We used a machine-learned model to estimate what the named method would give for every value below; these are not calculations or measurements. Some random noise has been added.

Note on the Pd$_3$P/SiGe(100) heterointerface hosting an interstitial Al atom (remark: an idealized interface): interfacial segregation energy with ML-r2SCAN is -3.0 eV.
Turning to B occupying one Ge site placed at the AlLaO$_3$-on-germanium(100) interface (remark: an idealized interface; a learned potential made the glass), the ML-r2SCAN interfacial segregation energy (energy at the preferred interface site, taking the semiconductor interior as zero) amounts to -1.9 eV.
Our ML-r2SCAN estimate of the dopant segregation energy (best interface site relative to the semiconductor interior, negative if the interface is preferred) for an interstitial C atom in the interfacial region of Hf$_2$La$_2$O$_7$/silicon(100) (remark: an idealized interface; a learned potential made the glass) is 0.26 eV.
ML-r2SCAN | Sn at a site normally held by Ge at the interface between hafnium oxide and germanium(100) (remark: an idealized interface; a learned potential made the glass) | interface segregation energy | 0.0 eV
Note on an interstitial Nb atom at the silicon(100) face beneath a layer of erbium (hcp) (remark: an idealized interface): interfacial dopant segregation energy with ML-r2SCAN is about -1.61 eV.
The segregation energy per atom (most stable interface position minus a position inside the semiconductor) for one Mn atom in an interstitial position at the interface between HfGe and silicon(100) (remark: an idealized interface), according to ML-r2SCAN, is -2.95 eV.
Evaluating the interface segregation energy (referenced to the dopant inside the semiconductor, negative if the best interface site attracts it) for one Mo atom in an interstitial position at the plane of contact between LaNi$_3$ and silicon(111) (remark: an idealized interface) with ML-r2SCAN gives -2.89 eV.
ML-r2SCAN | an interface between Ca$_5$Si$_3$ and germanium(100) containing the Cr_i defect (remark: an idealized interface) | segregation energy (best interface site versus semiconductor bulk, negative values favour pile-up) | -1.91 eV
What does ML-r2SCAN give for the segregation energy of the Na interstitial at the junction of calcium monosilicide and germanium(100) (remark: an idealized interface)? about -0.5 eV.
Checked the ML-r2SCAN dopant segregation energy (positive if the dopant prefers the semiconductor interior to every interface site) for a single O interstitial at the boundary between SiGe(100) and a film of iridium monosilicide (MnP type) (remark: an idealized interface) and got about -0.56 eV.
Going by ML-r2SCAN, the dopant segregation energy (best interface site relative to the semiconductor interior, negative if the interface is preferred) for Se on a host lattice site at the junction of Y$_2$In and silicon(100) (remark: an idealized interface) should be -2.8 eV.
Based on ML-r2SCAN, the segregation energy (dopant energy at the best interface site minus that inside the semiconductor) for interstitial W at the interface of Ni$_2$Ga$_3$ on germanium(100) (remark: an idealized interface) is estimated at about -2.7 eV.
